Learned estimates of DFT results for possibly hypothetical materials

When the interface between Pd(111) and BeAl2O4(101) is calculated with ML-r2SCAN+rVV10 with HSE06 band edges, the electron Schottky barrier is 5.3 eV.
When the interface between Sn(100) and Y2O3(110) is calculated with ML-r2SCAN+rVV10 with HSE06 band edges, the electron Schottky barrier is 2.1 eV.
We ran ML-r2SCAN+rVV10 with HSE06 band edges on the interface between Cu(001) and BaO(110) and found that its electron Schottky barrier is 0.8 eV.
We ran ML-r2SCAN+rVV10 with HSE06 band edges on Ta(110) on Na2O(111) (antifluorite structure) and found that its electron Schottky barrier is 2.3 eV.
When Na(110) on Bi2O3(010) (bismite structure) is calculated with ML-r2SCAN+rVV10 with HSE06 band edges, the electron Schottky barrier is 0.5 eV.
When TiAl(101) on YAlO3(010) (orthorhombic perovskite structure) is calculated with ML-r2SCAN+rVV10 with HSE06 band edges, the electron Schottky barrier is 3.3 eV.
When the interface between W(110) and tetragonal zirconia-structured ZrO2(001) is calculated with ML-r2SCAN+rVV10 with HSE06 band edges, the electron Schottky barrier is 1.4 eV.
When the interface between Ce(001) and diamond-structured C(001) is calculated with ML-r2SCAN+rVV10 with HSE06 band edges, the electron Schottky barrier is 4.2 eV.